Machine-learning estimates, not calculations

[estimated HSE06] HfZrO4 (Pc), single Y atom replacing Hf with the Li-on-Zr substitution as its nearest neighbour, an ordered alloy: pair binding energy (Li_Zr(-1) + Y_Hf(-1) → Li_Zr–Y_Hf(-2)) = 0.32 eV
[surrogate HSE06] 4H-SiC (P63mc), Sc_Si-H_i pair: fixed-charge binding energy (q = 0) = 1.69 eV
[surrogate HSE06] crystalline InGaZnO4, with Ga and Zn ordered in rows, first-neighbour pair formed by Y occupying one In site and a single Sc atom replacing Ga: association energy for Sc_Ga(0) + Y_In(0) → Sc_Ga–Y_In(0) = 0.05 eV
[ML-estimated HSE06] α-quartz SiO2, Ca on Si's site next to Sn on Si's site: stabilization energy of the pair in Ca_Si(0) + Sn_Si(0) → Ca_Si–Sn_Si(0) = 0.88 eV
[surrogate HSE06] β-Si3N4 (P63/m), boron atom occupying a silicon site next to zirconium replacing a silicon atom: pair binding energy (B_Si(0) + Zr_Si(0) → B_Si–Zr_Si(0)) = 0.45 eV
[surrogate HSE06] zinc-blende InP, Li_i-O_i pair: binding energy (attraction positive) for Li_i(+1) + O_i(0) → Li_i–O_i(+1) = 0.28 eV
[ML-HSE06] rock-salt MgO, C occupying one O site with Ga occupying one Mg site as its nearest neighbour: fixed-charge binding energy for C_O(-2) + Ga_Mg(+1) → C_O–Ga_Mg(-1) = 2.3 eV
[ML-predicted HSE06] litharge-type SnO, Cu in place of one Sn atom paired with N on the O site: binding energy evaluated at the conduction band's bottom = -0.13 eV
[surrogate HSE06] tetragonal SrTiO3 (I4/mcm), nearest-neighbour configuration of Na at an interstitial site and Mo at a site normally held by Sr: binding energy, neutral complex from neutral partners = 0.39 eV
[ML-estimated HSE06] monoclinic HfO2 (P21/c), substitutional Fe on the Hf site and the Cu_i defect side by side: fixed-charge binding energy for Fe_Hf(-2) + Cu_i(+1) → Fe_Hf–Cu_i(-1) = 1.29 eV
[ML-predicted HSE06] In0.5Ga0.5As, with In and Ga in alternate (001) planes (the real alloy is mostly random), Re substituting for Ga with Sn on the In sublattice as its nearest neighbour: association energy for Re_Ga(0) + Sn_In(+1) → Re_Ga–Sn_In(+1) = 0.03 eV
[ML-predicted HSE06] tetragonal GeO2, nearest-neighbour configuration of Zn occupying one Ge site and Zr on the Ge sublattice: complex binding energy for total charge 0 = 0.29 eV
[ML-HSE06] diamond-cubic Ge, interstitial Li adjacent to a single F interstitial: E_B (neutral) = 1.3 eV
[estimated HSE06] molybdenite (MoS2) (P63/mmc), first-neighbour pair formed by substitutional F on the S site and the B_Mo substitutional defect: binding energy in the neutral charge state = 1.69 eV
[surrogate HSE06] monoclinic ZrO2, substitutional Mg on the Zr site as a nearest neighbour of the Co_i defect: binding energy (positive if they attract) (Mg_Zr(-2) + Co_i(0) → Mg_Zr–Co_i(-2)) = 0.63 eV
[ML-estimated HSE06] hexagonal La2O3 (P-3m1), C at a site normally held by La and a single C atom replacing O side by side: binding energy of the neutral pair = 4.37 eV
[ML-estimated HSE06] zinc-blende SiGe, one C atom in place of a host Si atom directly beside the Cu_i defect, an ordered alloy: binding energy in the neutral charge state = 0.44 eV
[ML-estimated HSE06] bixbyite In2O3, Zn substituting for In directly beside the Se_O substitutional defect: binding energy (positive if they attract) (Se_O(0) + Zn_In(-1) → Se_O–Zn_In(-1)) = 0.64 eV
[ML-HSE06] zinc-blende ZnTe, F atom occupying a Te site next to a Te vacancy: complex binding energy, F_Te(+1) + v_Te(0) → F_Te–v_Te(+1) = 0.51 eV
[ML-HSE06] alpha-Al2O3 (R-3c), Ge replacing an Al atom next to a Se atom occupying an O site: fixed-charge binding energy (q = -3) = 1.05 eV
[ML-estimated HSE06] ceria (CeO2) (Fm-3m), Sr_Ce-Sr_Ce complex: binding energy (positive if they attract) (Sr_Ce(-2) + Sr_Ce(-2) → Sr_Ce–Sr_Ce(-4)) = -0.31 eV
[ML-HSE06] zinc-blende BAs, 1NN complex of the Ag_B substitutional defect with Si substituting for B: Fermi-level-dependent binding energy at the valence band's top = -0.09 eV
[ML-predicted HSE06] β-Ga2O3, I-on-O substitution next to Ga at an interstitial site: E_B (neutral) = -0.22 eV
[ML-HSE06] hafnon (HfSiO4), W on Si's site next to a vacancy of O: binding energy (positive if they attract) (W_Si(-2) + v_O(-2) → W_Si–v_O(-4)) = 2.22 eV